Machine-learning estimates, not calculations

{"formula": "m-ZrO₂", "case": "pair made of the Cu interstitial and Nb at the Zr position", "xc": "ML-predicted HSE", "binding energy (positive if they attract) (Fermi level at the host's own trapped hole's level) [eV]": -0.3}
{"formula": "diamond cubic Si", "case": "pair made of a substitutional Pd impurity and a substitutional Ge impurity", "xc": "ML-predicted HSE", "binding energy (positive if they attract) (Ge_Si(0) + Pd_Si(+1) → Ge_Si–Pd_Si(+1)) [eV]": 0.07}
{"formula": "zinc-blende ZnTe", "case": "pair made of the O interstitial and the C interstitial", "xc": "ML-estimated HSE", "binding energy (positive if they attract) (between neutral defects) [eV]": 0.7}
{"formula": "β-Ga₂O₃", "case": "pair made of Mn at the Ga position and Al at the Ga position", "xc": "surrogate HSE", "binding energy (positive if they attract) (Al_Ga(0) + Mn_Ga(+2) → Al_Ga–Mn_Ga(+2)) [eV]": -0.02}
{"formula": "zincite (ZnO)", "case": "pair made of the vanadium interstitial and Be at the Zn position", "xc": "surrogate HSE", "binding energy (positive if they attract) (Be_Zn(0) + vanadium_i(+2) → Be_Zn–vanadium_i(+2)) [eV]": 0.61}
{"formula": "hexagonal La2O3", "sg": "P-3m1", "case": "Sr on La's site next to interstitial Mn", "xc": "surrogate HSE", "binding energy (positive if they attract) (Sr_La(-1) + Mn_i(0) → Sr_La–Mn_i(-1)) [eV]": 0.19}
{"formula": "cubic ZnSe", "case": "pair made of the Fe interstitial and F at the Se position", "xc": "ML-HSE", "binding energy (positive if they attract) (F_Se(+1) + Fe_i(0) → F_Se–Fe_i(+1)) [eV]": 0.49}
{"formula": "bixbyite Sc₂O₃", "case": "scandium divacancy", "xc": "ML-predicted HSE", "binding energy (positive if they attract) (v_Sc(-2) + v_Sc(0) → v_Sc–v_Sc(-2)) [eV]": 1.79}